## orthorhombic DyAlO₃ (dysprosium orthoaluminate) in Pnma, no. 62
ML-r2SCAN results
remark: 4f levels left out
estimated direct band gap: 6.3 eV

## triclinic C₈H₈Br₂CdB₂S₂ in P1̄, no. 2
ML-r2SCAN+rVV10 results
estimated direct band gap: 3.3 eV

## rhombohedral Zn₃Hf₂Ca₂C₄O₁₇ in R3̄, no. 148
ML-HSE06 results
estimated direct band gap: 6.3 eV

## tetragonal GaCdHgNaTe₄ in I4̄, no. 82
ML-HSE06 results
estimated direct band gap: 1.5 eV

## La6TcCl11 in C2/m
ML-HSE06 results
estimated direct band gap: 0.7 eV

## triclinic Rb₃H₃As₂O₈ in P1, no. 1
ML-r2SCAN results
estimated direct band gap: 4.7 eV

## monoclinic Be₃Gd₂Li₆Cl₁₈ in C2/c, no. 15
ML-HSE06 results
estimated direct band gap: 5.6 eV

## Tl3AgMn2Br8 in P-3m1
ML-r2SCAN+U+rVV10 results
estimated direct band gap: 3.0 eV

## Cs2Rb2RhO4 in C2/m
ML-HSE06 results
estimated direct band gap: 2.3 eV

## FrTaSiS5 in P-1
ML-GW (G0W0@r2SCAN) results
estimated direct band gap: 2.0 eV

## YNdMgSiO6 in Pc
ML-HSE06 results
remark: 4f levels left out
estimated direct band gap: 6.7 eV

## orthorhombic LiBa₃HSe₄ in Fdd2, no. 43
ML-HSE06 results
estimated direct band gap: 3.1 eV